crystal & symmetry & case & theory & remark & result \\
\hline
(10$\bar{1}$0)-oriented ordered Ca$_2$Zr$_{0.5}$Ti$_{0.5}$O$_4$ surface & #143 & - & ML-PBEsol & - & ionization potential 4.5 eV \\
SiTeF2 & Amm2 & (010) surface & ML-r²SCAN+rVV10 & - & ionization potential 6.4 eV \\
Sr$_2$CaNi$_2$C$_4$ & #44 & - & ML-r2SCAN & without LO-TO splitting & top optical phonon 1559 cm⁻¹ \\
PtGeP & #10 & - & ML-r2SCAN & - & predicted band gap 0.0 eV \\
(201)-oriented Ac$_2$S$_3$ surface & #62 & from the bulk band edges & ML-r²SCAN+rVV10 & - & ionization potential 5.2 eV \\
cubic KMgF$_3$(100)/trigonal La$_2$O$_3$(0001) stack & - & - & ML-r²SCAN+rVV10 & this method failed a lab check & work of separation 0.8 J/m² \\
Ni$_3$(BO$_3$)F$_3$ & #176 & - & ML-r2SCAN & - & electronic permittivity 3.2 \\
Ta$_{28}$Fe$_4$SiAu$_7$C$_{24}$ & #194 & - & ML-r2SCAN & - & bulk modulus 263 GPa \\
a-Al$_2$O$_3$–largely disordered RuV interface, with 7 interfacial O atoms per nm² & - & - & ML-r2SCAN & a learned potential made the glass & unrelaxed work of separation 2.2 J/m² \\
tetragonal Sr$_2$MgWO$_6$ & - & lithium substituting for strontium, in the growth regime where the defect forms most readily & ML-r²SCAN with HSE06 band edges & further charges may be stable & formation energy with Fermi level in mid gap 1.1 eV \\
PtSi$_3$As$_2$ & #1 & carbon substituting for arsenic, in the growth regime where the defect forms most readily & ML-r²SCAN with HSE06 band edges & further charges may be stable & formation energy with Fermi level in mid gap 2.1 eV \\
TiCrC$_4$O$_{12}$ & #2 & - & ML-r2SCAN & - & bulk modulus 38 GPa \\
(10$\bar{1}$4)-oriented VOF$_6$ surface & #148 & from the bulk band edges & ML-r²SCAN+U & - & ionization potential 9.5 eV \\
CoAgPd3Au & P2/m & - & ML-r²SCAN+rVV10 & - & energy of formation 0.0 eV per atom \\
Sr5NbP4F2 & P3m1 & - & ML-r2SCAN & - & hole mass 5 m_e \\
monolayer ZrS$_3$/Ir(111) & - & - & ML-r²SCAN+rVV10 with HSE06 band edges & this method failed a lab check & electron barrier 0.3 eV \\